Rough figures, taken from calculations and perturbed at random.

With exchange and correlation described by approximate hybrid DFT (HSE06), the pair binding energy (neutral pair from neutral constituents, positive if bound) for Ga on Zr's site next to La on Zr's site in monoclinic ZrO2 (P21/c) (remark: the host may rearrange around Ga_Zr–La_Zr(0)) is about 1.74 eV.
The pair binding energy (neutral pair from neutral constituents, positive if bound) that approximate hybrid DFT (HSE06) assigns to a nearest-neighbor Ga_{Zn}–Al_{Zn} pair in monoclinic InGaZnO4 (P2/m, alloy in an ordered configuration) is about -0.29 eV.
The short answer is that the approximate hybrid DFT (HSE06) pair binding energy (neutral pair from neutral constituents, positive if bound) for C on N's site next to C on N's site in beta-Si3N4 (P63/m) is 2.4 eV.
Applied to a nearest-neighbor In_{Si}–Bi_{Si} pair in Si, approximate hybrid DFT (HSE06) gives the pair binding energy (neutral pair from neutral constituents, positive if bound) as about 1.77 eV.
Result for Cl on Se's site next to P on Se's site in 2H-WSe2 (P63/mmc), approximate hybrid DFT (HSE06) level, pair binding energy (neutral pair from neutral constituents, positive if bound): about 1.8 eV.
At the approximate hybrid DFT (HSE06) level, the pair binding energy (neutral pair from neutral constituents, positive if bound) for a nearest-neighbor Mn_{i}–B_{Si} pair in Si is about 1.4 eV.
The pair binding energy (neutral pair from neutral constituents, positive if bound) for Ge on Zr's site next to La on Zr's site in monoclinic ZrO2 (P21/c), according to approximate hybrid DFT (HSE06), is 1.19 eV.
For reference, the approximate hybrid DFT (HSE06) pair binding energy (neutral pair from neutral constituents, positive if bound) for a nearest-neighbor Zn_{Ga}–Zn_{Ga} pair in β-Ga2O3 is 0.89 eV.
Q: What is the approximate hybrid DFT (HSE06) pair binding energy (neutral pair from neutral constituents, positive if bound) for Al on Sc's site next to F on O's site in cubic Sc2O3 (Ia-3)? A: 0.13 eV.
